{"compound": "Pd(111) coating on NiGe(210) (MnP structure)", "method": "ML-r2SCAN+rVV10", "remark": "this method failed a lab check", "work of separation [J/m²]": 3.21}
{"compound": "Ni3TiN", "space_group": "Pm-3m", "system": "(100) surface", "method": "ML-RPBE", "adsorption energy of O by RPBE [eV]": -1.19}
{"compound": "V4GaSi(110)", "space_group": "P4/mcc", "method": "ML-DFT-r2SCAN", "surface energy [J/m2]": 2.51}
{"compound": "Fe3Ni3B2Sb", "space_group": "P42/mcm", "method": "ML-DFT-PBEsol", "formation energy [eV/atom]": -0.18}
{"compound": "SrSi2Bi2O8(101)", "space_group": "P-1", "method": "ML-r2SCAN+rVV10", "ionization energy [eV]": 5.84}
{"compound": "Ca2SnO4(11-20)", "space_group": "P-3m1", "method": "ML-DFT-r2SCAN", "ionization energy [eV]": 4.89}
{"compound": "Sc6PSeS4", "space_group": "P-6m2", "method": "ML-r2SCAN+rVV10", "remark": "without LO-TO splitting", "highest zone-center phonon frequency [cm-1]": 377}
{"compound": "ScAcN2", "space_group": "Pc", "method": "ML-DFT-HSE06", "predicted band gap [eV]": 2.10}
{"compound": "amorphous 65.9SnO2–11.7In2O3–22.3TiO2 (mol%)", "method": "ML-r2SCAN+rVV10", "remark": "a learned potential made the glass", "formation energy [eV/atom]": -2.07}
{"compound": "CaZn3O4", "space_group": "Cm", "system": "Li on Zn's site, in the growth that favours it most", "method": "ML-r2SCAN with HSE06 band edges", "remark": "further charges may be stable", "formation energy with Fermi level in mid gap [eV]": 0.73}
{"compound": "zinc-blende ZnO", "system": "O(i)", "method": "ML-r2SCAN with HSE06 band edges", "remark": "further charges may be stable", "transition level above valence band (+1/0) [eV]": 0.72}
{"compound": "Cs6AlSb3", "space_group": "P21/m", "method": "ML-DFT-r2SCAN", "bulk modulus [GPa]": 13.6}
{"compound": "Mg3VS2O2", "space_group": "P-1", "method": "ML-DFT-HSE06", "predicted band gap [eV]": 3.06}
{"compound": "amorphous SiO2/HfO2 interface modified by an oxide layer of 75 at.% Mg and 25 at.% Tc on a cation basis", "method": "ML-DFT-r2SCAN", "remark": "a learned potential made the glass; this method failed a lab check; the HfO2 is largely crystalline", "threshold shift [V]": -0.326}
{"compound": "Bi4OTe3IF3", "space_group": "R-3m", "method": "ML-r2SCAN+rVV10 and HSE06", "electronic permittivity": 9.1}
{"compound": "Au3Zn/c-BN(001) contact", "method": "ML-DFT-r2SCAN", "interface energy [J/m²]": 4.72}
{"compound": "Ca3Zr2Cu2Si2Sn2", "space_group": "P6_3/mmc", "method": "ML-DFT-r2SCAN", "shear modulus [GPa]": 45.6}
{"compound": "NbCuAuZn", "space_group": "P4mm", "system": "(111) surface", "method": "ML-DFT-r2SCAN", "work function [eV]": 4.43}
{"compound": "Tm on AlGaAs2(001)", "method": "ML-DFT-r2SCAN", "interface energy [J/m²]": -2.94}
{"compound": "Ga3MnO8", "space_group": "R-3m", "method": "ML-DFT-HSE06", "predicted band gap [eV]": 1.31}
{"compound": "BP(100)/Si(100) heterostructure", "method": "ML-r2SCAN+rVV10 with HSE06 band edges", "valence offset (film less substrate) [eV]": -0.28}
{"compound": "NaK2NbO4", "space_group": "Pmn2_1", "system": "Ir(O)", "method": "an ML model of the study of a defect (r2SCAN+rVV10, against HSE06's band edges, with one trapped carrier's self-interaction removed)", "remark": "further charges may be stable", "defect's formation energy in mid-gap, under the growth that favours it [eV]": 3.39}
{"compound": "Y8Cd2GeTe3S4", "space_group": "Fmm2", "method": "ML-DFT-r2SCAN", "formation energy [eV/atom]": -1.64}
{"compound": "Am2CrN3(10-11)", "space_group": "P-6m2", "method": "ML-DFT-r2SCAN", "surface energy [J/m2]": 1.47}
{"compound": "Ti2AlN/β-Ga2O3(001) contact", "method": "ML-DFT-r2SCAN", "interface energy [J/m²]": -3.27}
{"compound": "Y5HfN4", "space_group": "P2/m", "system": "V(N)^{0}, nitrogen-rich environment", "method": "ML-r2SCAN+rVV10", "formation energy [eV]": 4.57}
{"compound": "V3ZnN", "space_group": "C2", "method": "ML-DFT-r2SCAN", "remark": "without LO-TO splitting", "highest zone-center phonon frequency [cm-1]": 670}
{"compound": "LuScNi2GePd2Au", "space_group": "P4/nmm", "method": "ML-DFT-r2SCAN", "shear modulus [GPa]": 42.1}
{"compound": "Ba3P4(110)/Si(100) heterostructure", "method": "ML-r2SCAN+rVV10 with HSE06 band edges", "valence offset (film less substrate) [eV]": -0.04}
{"compound": "CaB4O7(110)", "space_group": "Cmcm", "method": "ML-r2SCAN+U", "ionization energy [eV]": 6.75}
{"compound": "Cs4ZnF6(12-32)", "space_group": "R-3c", "method": "ML-r2SCAN+rVV10", "surface energy [J/m2]": 0.37}
{"compound": "P2Se2S", "space_group": "C2/m", "system": "V(Se), optimal growth conditions for forming the defect", "method": "ML-r2SCAN+rVV10 with HSE06 band edges", "remark": "further charges may be stable", "formation energy with Fermi level in mid gap [eV]": 1.11}